# Predictions of a model fitted to DFT (not simulated directly)

ML-r2SCAN+rVV10 with HSE06 band edges run on WMoTe2Se2 in P-6m2, V on Mo's site, in the growth that favours it most (remark: further charges may be stable) finished: formation energy (E_F = E_g/2) = 0.21 eV
ML-r2SCAN+rVV10 run on 2L-CoI2 (remark: this method failed a lab check) finished: ideal work of separation = 0.217 J m⁻²